Estimated by a model fitted to DFT

With ML-HSE06, we obtain for Be on Al's site next to Hf on Al's site in α-Al2O3 in R-3c a complex binding energy with E_F at mid-gap of 0.83 eV.